Machine-learning estimates, not calculations

| Crystal | Space group | Case | Functional | Remark | Result |
|---|---|---|---|---|---|
| fcc Ag | Fm-3m | diffusion of the Mg<sub>Ag</sub>-V<sub>Ag</sub> complex | ML-estimated DFT-r2SCAN | - | migration barrier 0.72 eV |
| HfO<sub>2</sub> | Pca2<sub>1</sub> | Sn<sub>Hf</sub>–Sn<sub>Hf</sub> pair | ML-predicted DFT-HSE06 | shallow levels aren't counted | (2-/4-) level relative to the valence band maximum 4.88 eV |
| quartz (SiO<sub>2</sub>) | P3<sub>2</sub>21 | Br<sub>O</sub>–S<sub>O</sub> pair | estimated DFT-HSE06 | shallow levels aren't counted | (2+/+) level's depth below the conduction band minimum 6.91 eV |
| HfZrO<sub>4</sub> | Pc | Ag<sub>Zr</sub>–Si<sub>Zr</sub> pair, atomically ordered alloy | estimated DFT-HSE06 | - | binding energy of the complex (Ag<sub>Zr</sub> (q = 0) + Si<sub>Zr</sub> (q = +1) → (Ag<sub>Zr</sub>-Si<sub>Zr</sub>) (q = +1), isolated defects minus complex) 0.77 eV |
| tetragonal SnO | P4/nmm | arsenic interstitial migration, charge state -1 | ML-estimated DFT-HSE06 | - | migration barrier 0.84 eV |
| anatase (TiO<sub>2</sub>) | - | Sn<sub>Ti</sub>–O<sub>i</sub> pair | ML-DFT-HSE06 | shallow levels aren't counted | (2+/+) level relative to the valence band maximum 1.14 eV |
| sphalerite-type CdTe | - | C<sub>Te</sub>–Mg<sub>Cd</sub> pair | ML-DFT-HSE06 | shallow levels aren't counted | (0/2-) level's depth below the conduction band minimum 0.97 eV |
| θ-Al<sub>2</sub>O<sub>3</sub> | C2/m | nickel interstitial migration, charge state +1 | ML-predicted DFT-HSE06 | - | migration barrier 0.15 eV |
| bixbyite In<sub>2</sub>O<sub>3</sub> | Ia-3 | Hf<sub>In</sub>–La<sub>In</sub> pair | ML-estimated DFT-HSE06 | shallow levels aren't counted | (2+/+) level relative to the valence band maximum 0.12 eV |
| zinc-blende GaAs | F-43m | Fe on Ga's site next to Ga on As's site | ML-predicted DFT-HSE06 | shallow levels aren't counted | (0/-) level relative to the valence band maximum 0.5 eV |
| fluorite-type NiSi<sub>2</sub> | Fm-3m | diffusion of the W<sub>Ni</sub>-V<sub>Ni</sub> complex | estimated DFT-r2SCAN | - | migration barrier 3.46 eV |
| cubic Sc2O3 | Ia-3 | C on O's site next to a vacancy of O | ML-DFT-HSE06 | - | binding energy of the complex (E<sub>F</sub> at the CBM, isolated defects minus complex) 0.05 eV |
| 4H-SiC | P63mc | B on C's site next to F on C's site | estimated DFT-HSE06 | - | binding energy of the complex (B<sub>C</sub> (q = -1) + F<sub>C</sub> (q = +1) → (B<sub>C</sub>-F<sub>C</sub>) (q = 0), isolated defects minus complex) 1 eV |
| Si2N2O | Cmc21 | Fe migration by the interstitial mechanism, orthorhombic, charge +3 | ML-DFT-HSE06 | - | migration barrier 0.71 eV |
| zircon-type HfSiO<sub>4</sub> | I4<sub>1</sub>/amd | palladium interstitial migration, charge state +1 | ML-DFT-r2SCAN | - | migration barrier 0.44 eV |
| C | Fd-3m | N<sub>C</sub>–O<sub>C</sub> pair | ML-predicted DFT-HSE06 | shallow levels aren't counted | (+/0) level relative to the valence band maximum 2.21 eV |
| wurtzite AlN | P63mc | Si on Al's site next to interstitial Ni | ML-DFT-HSE06 | - | binding energy of the complex (E<sub>F</sub> at midgap, isolated defects minus complex) 0.2 eV |
| bixbyite Y<sub>2</sub>O<sub>3</sub> | - | N<sub>O</sub>–Ti<sub>Y</sub> pair | ML-estimated DFT-HSE06 | - | binding energy of the complex (N<sub>O</sub> (q = +4) + Ti<sub>Y</sub> (q = +1) → (N<sub>O</sub>-Ti<sub>Y</sub>) (q = +5), isolated defects minus complex) -0.15 eV |
| bulk 2H-MoS<sub>2</sub> | P6<sub>3</sub>/mmc | ruthenium interstitial migration, charge state +3 | ML-DFT-r2SCAN | - | migration barrier 1.34 eV |
| Si-I | - | Sn<sub>Si</sub>–Mn<sub>i</sub> pair | surrogate DFT-HSE06 | shallow levels aren't counted | (2+/+) level relative to the valence band maximum 0.34 eV |
| rhombohedral YOF | R-3m | tungsten interstitial migration, charge state +1 | ML-estimated DFT-r2SCAN | - | migration barrier 1.88 eV |
| BN | P63/mmc | Be migration by the interstitial mechanism, hexagonal, charge 0 | ML-estimated DFT-HSE06 | - | migration barrier 0.28 eV |
| zinc-blende InP | - | V<sub>P</sub>–C<sub>i</sub> pair | ML-estimated DFT-HSE06 | shallow levels aren't counted | (2+/+) level relative to the valence band maximum 0.23 eV |
| wurtzite ZnO | - | P<sub>O</sub>–Ti<sub>Zn</sub> pair | estimated DFT-HSE06 | - | binding energy of the complex (P<sub>O</sub> (q = 0) + Ti<sub>Zn</sub> (q = +2) → (P<sub>O</sub>-Ti<sub>Zn</sub>) (q = +2), isolated defects minus complex) 0.36 eV |